The numbers that follow are not calculations or measurements: all are machine-learned estimates of what the specified method would give. Some random noise has been added.

We report the estimated r2SCAN+rVV10 interfacial work of separation for Pt(001) bonded to antifluorite-type Li2O(110) with O at a dose of 3.4e14 cm^-2 in between (remark: this method failed a lab check: a work of adhesion's change between two substrates) as 1.6 J/m2.
If you need the overall cluster binding energy (all species neutral, positive when more stable than the fully separated parts) for the B3V complex in Ge (Fd-3m), estimated HSE06 gives about 0.18 eV.
The binding energy (energy released when two neutral defects form a neutral pair) that estimated HSE06 assigns to a single N interstitial and the Ru-on-Si substitution side by side in ZrSiO4 (I41/amd) is 2.4 eV.
The interfacial segregation energy for interstitial S at the plane of contact between Cd and Si(110) (remark: an idealized interface), according to estimated r2SCAN, is -2.7 eV.
The estimated r2SCAN+rVV10 prediction for the work of separation (relaxed separated slabs minus the joined interface, per unit area, with the impurity on its preferred side) of Sb(0001) on wurtzite-type ZnO(10-10) with 6.0e14 atoms/cm² of F between them (remark: this method failed a lab check: a work of adhesion's change between two substrates) is 0.86 J/m².
Within estimated r2SCAN, the work of separation for an interface holding 1.4e15 atoms/cm² of Mn between Tl(0001) and B-ended CuAl2-type W2B(001) (remark: not checked against measurements) comes to 2.0 J/m2.
Density functional theory with estimated HSE06 puts the defect binding energy (pair and separate parts all uncharged, positive means bound) for a defect pair in bulk 2H-MoS2 with Ag on the Mo sublattice next to the S vacancy at 2.1 eV.
The estimated HSE06 prediction for the pair stabilization energy (energy saved by combining two neutral defects into a neutral complex) of the F-on-N substitution and the Cr-on-B substitution on neighbouring sites in BN (P63/mmc) is 3.8 eV.
We report the estimated r2SCAN interface segregation energy (lowest-energy interface site minus semiconductor bulk site) for the NiSi (MnP type)/Ge(110) heterointerface hosting F at an interstitial site (remark: an idealized interface) as about -0.6 eV.
